Estimated by a model fitted to DFT

Fm-3m Rh(111)/Pm-3m LaPd3(111) was studied in ML-predicted r2SCAN+rVV10, where its work per unit area to separate the interface into two free surfaces equals 3.44 J m⁻². Within ML-predicted r2SCAN+rVV10, I-42d CuInSe2(110)/Pna2_1 BiInO3(100) is found to have a work per unit area to separate the interface into two free surfaces of 0.95 J m⁻². Within ML-predicted r2SCAN+rVV10, I4/mmm Pt2Si(100)/Pmmn RuB2(001) is found to have a work per unit area to separate the interface into two free surfaces of 3.62 J m⁻². Within ML-predicted r2SCAN+rVV10, P6_3/mmc Cr2AlC(0001)/P2_12_12_1 GeF2(101) (remark: this method failed a lab check: work of separation) is found to have a work per unit area to separate the interface into two free surfaces of 1.88 J m⁻². Pn-3m SiC2N4(110) on Pm-3m SrTiO3(110) was studied in ML-predicted r2SCAN+rVV10, where its work per unit area to separate the interface into two free surfaces equals 1.02 J m⁻². Pm-3m PdCu3(100)/P6_3/mmc Ta2GaC(0001) was studied in ML-predicted r2SCAN+rVV10, where its work per unit area to separate the interface into two free surfaces equals 4.82 J m⁻². Fm-3m Ni(111) on Pnma BaSi2O5(100) was studied in ML-predicted r2SCAN+rVV10 (remark: this method failed a lab check: work of separation), where its work per unit area to separate the interface into two free surfaces equals 0.34 J m⁻². Within ML-predicted r2SCAN+rVV10, Imm2 Cu2SnTe3(010)/F-43m NbRuSb(110) (remark: this method failed a lab check: work of separation) is found to have a work per unit area to separate the interface into two free surfaces of 2.13 J m⁻².